Machine-learning estimates, not calculations

When P-3m1 PtSe2(0001) on P-4m2 HgCdTe2(112) [zincblende (110)] is calculated with ML-estimated r2SCAN+rVV10 (remark: this method failed a lab check: work of separation), the work of separation is 0.27 J/m².

When an orthorhombic Ca2GeO4(100)/tetragonal SrMoO4(101) stack is calculated with ML-estimated r2SCAN+rVV10, the work of separation is 1.27 J/m².

We ran ML-estimated r2SCAN+rVV10 on a tetragonal CuGaS2(101)/trigonal HfS2(0001) stack and found that its work of separation is 0.26 J/m².

When an orthorhombic CoB(210)/monoclinic Gd3BiO3(100) stack is calculated with ML-estimated r2SCAN+rVV10 (remark: this method failed a lab check: work of separation), the work of separation is 1.84 J/m².

We ran ML-estimated r2SCAN+rVV10 on a cubic BaF2(111)/hexagonal SrCuAs(10-12) stack and found that its work of separation is 0.63 J/m².

We ran ML-estimated r2SCAN+rVV10 on a hexagonal Nb3S4(10-10)/orthorhombic SrSn(111) stack and found that its work of separation is 1.24 J/m².

When a cubic TiN(100)/rhombohedral Sb2TeSe2(0001) stack is calculated with ML-estimated r2SCAN+rVV10 (remark: this method failed a lab check: work of separation), the work of separation is 0.58 J/m².

We ran ML-estimated r2SCAN+rVV10 on a cubic LaS(100)/hexagonal Ti2GaN(0001) stack and found that its work of separation is 2.07 J/m².

When a rhombohedral B6O(01-12)/triclinic HfZrO4(001) [baddeleyite (001)] stack is calculated with ML-estimated r2SCAN+rVV10, the work of separation is 3.58 J/m².

When a rhombohedral PdCoO2(0001)/cubic TiIr3(111) stack is calculated with ML-estimated r2SCAN+rVV10, the work of separation is 5.65 J/m².

We ran ML-estimated r2SCAN+rVV10 on a monoclinic Ir4Si5(001)/orthorhombic ZrGeTe4(010) stack (remark: this method failed a lab check: work of separation) and found that its work of separation is 0.62 J/m².

When a hexagonal WN(10-10)/orthorhombic CoAsS(010) stack is calculated with ML-estimated r2SCAN+rVV10 (remark: this method failed a lab check: work of separation), the work of separation is 0.64 J/m².

When a hexagonal La(0001)/orthorhombic Cu2HgSiS4(010) stack is calculated with ML-estimated r2SCAN+rVV10 (remark: this method failed a lab check: work of separation), the work of separation is 2.01 J/m².

We ran ML-estimated r2SCAN+rVV10 on a cubic LaRu2(110)/rhombohedral B6O(01-12) stack (remark: this method failed a lab check: work of separation) and found that its work of separation is 3.56 J/m².

When a cubic HoHg(110)/orthorhombic InGaN2(010) [wurtzite (10-10)] stack is calculated with ML-estimated r2SCAN+rVV10 (remark: this method failed a lab check: work of separation), the work of separation is 2.8 J/m².

We ran ML-estimated r2SCAN+rVV10 on a cubic SrSe(100)/cubic BaF2(111) stack and found that its work of separation is 0.43 J/m².

When Pnma TiB(210) on P42/mnm TaO2(110) is calculated with ML-estimated r2SCAN+rVV10, the work of separation is 2.34 J/m².

When I41/amd WB(001) on Pm-3m TbZn(100) is calculated with ML-estimated r2SCAN+rVV10, the work of separation is 3.7 J/m².

We ran ML-estimated r2SCAN+rVV10 on Pm-3m LaCd(110) on F-43m AlAs(110) (remark: this method failed a lab check: work of separation) and found that its work of separation is 1.8 J/m².

We ran ML-estimated r2SCAN+rVV10 on Cmcm Fe3Al2Si4(001) on C2/m CoGe(100) and found that its work of separation is 3.33 J/m².

When a cubic Cu(100)/hexagonal TaGe2(0001) stack is calculated with ML-estimated r2SCAN+rVV10, the work of separation is 3.25 J/m².

We ran ML-estimated r2SCAN+rVV10 on a cubic Rh(100)/hexagonal SrAg5(0001) stack and found that its work of separation is 3.15 J/m².

We ran ML-estimated r2SCAN+rVV10 on a tetragonal NbAs(001)/orthorhombic AgCd2GaS4(100) stack (remark: this method failed a lab check: work of separation) and found that its work of separation is 2.75 J/m².

When a rhombohedral NaScO2(0001)/orthorhombic CaTiO3(001) stack is calculated with ML-estimated r2SCAN+rVV10, the work of separation is 0.67 J/m².

When a cubic ZrIr3(100)/cubic TaN(100) stack is calculated with ML-estimated r2SCAN+rVV10, the work of separation is 4.53 J/m².

When an orthorhombic SrHfO3(010)/tetragonal BaCu2O2(001) stack is calculated with ML-estimated r2SCAN+rVV10, the work of separation is 2.52 J/m².

We ran ML-estimated r2SCAN+rVV10 on Ti5Si3(10−10) covered by Pb(111) (remark: this method has passed no lab check, and failed one on pairs that react) and found that its work of separation is 1.58 J/m².

We ran ML-estimated r2SCAN+rVV10 on a tetragonal Pa(110)/tetragonal Zr3Te(100) stack and found that its work of separation is 3 J/m².

When a hexagonal Pt2Si3(10-10)/hexagonal Ti(10-11) stack is calculated with ML-estimated r2SCAN+rVV10, the work of separation is 3.98 J/m².

We ran ML-estimated r2SCAN+rVV10 on VN(110) covered by Mg(0001) (remark: this method has passed no lab check, and failed one on pairs that react) and found that its work of separation is 2.43 J/m².

When an orthorhombic LaRh(010)/cubic Co2FeAl(110) stack is calculated with ML-estimated r2SCAN+rVV10, the work of separation is 2.58 J/m².

When an orthorhombic NiB(010)/cubic Co2MnSn(110) stack is calculated with ML-estimated r2SCAN+rVV10, the work of separation is 3.24 J/m².